README: all listed values are machine-learned estimates of what the stated method would give and should not be cited as calculations or measurements. Some random noise has been added.

Property: segregation energy; system: Ti at an interstitial site at the junction of cobalt disilicide (fluorite type) and germanium (110) (remark: an idealized interface); surrogate r2SCAN value: about -3.76 eV.
The dopant segregation energy for interstitial Ni at the interface of copper diselenide on silicon (100) (remark: an idealized interface), according to surrogate r2SCAN, is -0.7 eV.
With the surrogate r2SCAN functional, the dopant segregation energy (positive if the dopant prefers the semiconductor interior to every interface site) for the C interstitial at the interface of indium on germanium (111) (remark: an idealized interface) works out to -1.5 eV.
Checked the surrogate r2SCAN dopant segregation energy for a single Mo interstitial located at the silicon (110)/strontium monosilicide (relaxed from COD 1538529) boundary (remark: an idealized interface) and got about -1.23 eV.
At the surrogate r2SCAN level, the segregation energy (final minus initial energy as the dopant leaves the semiconductor interior for the best interface site) for Gd3Si5 on silicon (110) with one Sc atom in an interstitial position at the interface (remark: an idealized interface) is -3.18 eV.
Applied to the W interstitial at an interface site in the trimolybdenum silicide/SiGe (110) stack (remark: an idealized interface), surrogate r2SCAN gives the segregation energy (best interface site versus semiconductor bulk, negative values favour pile-up) as -2.27 eV.
For Sn occupying one Si site at an interface site in the Gd5Si3 (relaxed from COD 1533596)/silicon (111) stack (remark: an idealized interface), surrogate r2SCAN gives the segregation energy (negative when the best interface site is more stable than a site inside the semiconductor) as -0.61 eV.
The best-site segregation energy for a single B atom replacing Si at an interface site in the LaRh3 (relaxed from COD 1539391)/silicon (111) stack (remark: an idealized interface), according to surrogate r2SCAN, is -0.5 eV.
For Ga at a site normally held by Si at the plane of contact between VIr3 (relaxed from COD 1538096) and silicon (111) (remark: an idealized interface), the surrogate r2SCAN dopant segregation energy (best interface site relative to the semiconductor interior, negative if the interface is preferred) is -1.2 eV.
With the surrogate r2SCAN functional, the segregation energy (final minus initial energy as the dopant leaves the semiconductor interior for the best interface site) for an interface between a-TaYO4 and silicon (100) containing Pt at an interstitial site (remark: an idealized interface; a learned potential made the glass) works out to about -0.63 eV.
The surrogate r2SCAN result for the segregation energy (final minus initial energy as the dopant leaves the semiconductor interior for the best interface site) of the Ge_Si substitutional defect at the scandium phosphide/silicon (100) interface (remark: an idealized interface) is 0.2 eV.
Property: segregation energy; system: F at an interstitial site at the YCu5/silicon (100) interface (remark: an idealized interface); surrogate r2SCAN value: -1.8 eV.
The surrogate r2SCAN prediction for the bulk-to-interface segregation energy of Cr at an interstitial site where tantalum (bcc) meets germanium (100) (remark: an idealized interface) is -2.9 eV.
